# Predictions of a model fitted to DFT for known or invented materials

With ML-DFT (r2SCAN), we obtain for Rh2P on Cd2SeTe(110) an interfacial energy of 1.05 J/m².

Calculations on a LaCu2 contact to BAs (001) with ML-DFT (r2SCAN) yield an interfacial energy of -0.84 J/m².

Calculations on a PtAl2 contact to Si (111) with ML-DFT (r2SCAN) yield an interfacial energy of 0.81 J/m².

With ML-DFT (r2SCAN), we obtain for a Rh2Sb contact to 4H-SiC (000-1) an interfacial energy of 0.71 J/m².

Calculations on VNi2 on diamond(001) with ML-DFT (r2SCAN) yield an interfacial energy of 3.53 J/m².

Calculations on a Hf2Si contact to InGaP2 (110) with ML-DFT (r2SCAN) yield an interfacial energy of 0.45 J/m².

With ML-DFT (r2SCAN), we obtain for a WIr3 contact to ZnO (000-1) an interfacial energy of 2.36 J/m².

Calculations on TaPt3 on Ge(110) with ML-DFT (r2SCAN) yield an interfacial energy of 0.74 J/m².

With ML-DFT (r2SCAN), we obtain for a CoAl contact to Si (110) an interfacial energy of 0.87 J/m².

Calculations on a Nb3Os contact to GaAs (100) with ML-DFT (r2SCAN) yield an interfacial energy of 0.83 J/m².

Calculations on VPd3 on AlGaN2(000-1) with ML-DFT (r2SCAN) yield an interfacial energy of 1.59 J/m².

Calculations on a MgGa2 contact to ZnO (10-10) with ML-DFT (r2SCAN) yield an interfacial energy of -1.36 J/m².